Surrogate-model predictions

We ran ML-estimated r2SCAN+rVV10 on tetragonal ZrAl3(001)/rhombohedral RbTmS2(0001) (remark: this method failed a lab check: work of separation) and found that its interfacial work of separation is 0.3 J/m^2.
When hexagonal WC(10-10)/orthorhombic CaAg(001) is calculated with ML-estimated r2SCAN+rVV10, the interfacial work of separation is 2.5 J/m^2.
When orthorhombic OsP2(010)/tetragonal TbPO4(110) is calculated with ML-estimated r2SCAN+rVV10, the interfacial work of separation is 1 J/m^2.
When AgMg(110) on Si3N4(10−10) (β-silicon nitride structure) is calculated with ML-estimated r2SCAN+rVV10 (remark: this method failed its lab check), the interfacial work of separation is 1.7 J/m^2.
When P63/mmc AuSn(10-11) on I4/mcm Co2B(110) is calculated with ML-estimated r2SCAN+rVV10, the interfacial work of separation is 3.8 J/m^2.
When hexagonal WC(11-20)/trigonal Sm2O2S(01-11) is calculated with ML-estimated r2SCAN+rVV10 (remark: this method failed a lab check: work of separation), the interfacial work of separation is 1.7 J/m^2.
When hexagonal Hf(0001)/cubic ThRh3(100) is calculated with ML-estimated r2SCAN+rVV10, the interfacial work of separation is 6 J/m^2.
We ran ML-estimated r2SCAN+rVV10 on hexagonal NbAu2(10-11)/cubic KF(100) (remark: this method failed a lab check: work of separation) and found that its interfacial work of separation is 0.6 J/m^2.